Values estimated by a neural network for known or invented materials (not first-principles results):

CdHgBi4S8 (P-1), (-111) surface by ML-r2SCAN+D4 => ionisation energy 5.51 eV
CaHfO3 (Pm-3m), (210) surface by ML-r2SCAN => γ_surf 1.15 J m⁻²